Calculated results with some random noise added

1. monoclinic HfO2 (P21/c), La on Hf's site next to Sr on Hf's site: approximate hybrid DFT (HSE06) pair binding energy (energy released on pairing) for La_Hf (q = -1) + Sr_Hf (q = -2) -> (La_Hf-Sr_Hf) (q = -3) 0.06 eV